According to ML-DFT-r2SCAN, Mn4AlGeIr3S3 (space group I-42m, #121) has a maximum Drude plasma frequency of 1.99 eV.
At the ML-DFT-r2SCAN level, intermetallic Au7Ir2 (space group P-4m2, #115) shows a maximum Drude plasma frequency of 4.41 eV.
According to ML-DFT-r2SCAN, InPd4Sn5 (space group C2/m) has a maximum Drude plasma frequency of 5.39 eV.
At the ML-DFT-r2SCAN level, the zirconium platinum carbide Zr8Pt2C (space group C2/m, #12) shows a maximum Drude plasma frequency of 2.82 eV.